1. As2O5 in P21/c: ML-r²SCANh (remark: without LO-TO splitting) highest Γ-point phonon frequency 1007 cm⁻¹